Machine-learning estimates, not calculations

A Ge–Ca defect pair (GeSn–CaSn) in rutile SnO2 was studied in ML-predicted HSE06 (remark: shallow levels aren't counted), where its (0/1−) acceptor level below the conduction band equals 1.87 eV.
A N–La defect pair (NO–LaGa) in β-Ga2O3 was studied in surrogate HSE06 (remark: shallow levels aren't counted), where its (2+/1+) double donor level below the conduction band equals 2.97 eV.
Hf on B's site next to Y on B's site in h-BN (P63/mmc) was studied in ML-HSE06 (remark: shallow levels aren't counted), where its (2+/1+) double donor level below the conduction band equals 5.12 eV.
Within ML-HSE06, a Ni–Cd defect pair (Ni_i–Cd_Sc) in cubic Sc2O3 (remark: shallow levels aren't counted) is found to have a (3+/2+) triple donor level below the conduction band of 5.38 eV.
Within surrogate HSE06, a Na–As defect pair (NaHf–AsO) in polar orthorhombic HfO2 (Pca21) (remark: shallow levels aren't counted) is found to have a (2−/3−) triple acceptor level below the conduction band of 2.74 eV.
Within ML-HSE06, a Na–Li defect pair (NaBe–LiBe) in wurtzite BeO (remark: shallow levels aren't counted) is found to have a (0/1−) acceptor level below the conduction band of 8.29 eV.
Within estimated HSE06, a Sc–B defect pair (ScZr–BZr) in ZrSiO4 (I41/amd) (remark: shallow levels aren't counted) is found to have a (2−/3−) triple acceptor level below the conduction band of 0.1 eV.
Within ML-predicted HSE06, an Y–Fe defect pair (YAl–FeAl) in alpha-Al2O3 (remark: shallow levels aren't counted) is found to have a (2+/1+) double donor level below the conduction band of 7.6 eV.
A S–In defect pair (S_i–In_Mo) in molybdenite (MoS2) (P63/mmc) was studied in ML-HSE06 (remark: shallow levels aren't counted), where its (1−/2−) double acceptor level below the conduction band equals 0.4 eV.
Within ML-HSE06, a P–F defect pair (PSi–FSi) in β-SiC (remark: shallow levels aren't counted) is found to have a (2+/1+) double donor level below the conduction band of 0.9 eV.
A K–Ge defect pair (KHf–GeHf) in zircon-type HfSiO4 was studied in ML-estimated HSE06 (remark: shallow levels aren't counted), where its (2+/1+) double donor level below the conduction band equals 7.19 eV.
A F–Ca defect pair (FAs–CaGa) in zinc-blende GaAs (F-43m) was studied in ML-HSE06 (remark: shallow levels aren't counted), where its (1+/1−) transition level below the conduction band equals 0.39 eV.